{"formula": "orthorhombic AlGaN₂(010) [wurtzite (10-10)] contacted by hexagonal niobium disilicide (0001), lattice match 3", "xc": "ML-r²SCAN+rVV10 with HSE06 band edges", "remark": "this method failed a lab check", "n-SBH [eV]": 1.73}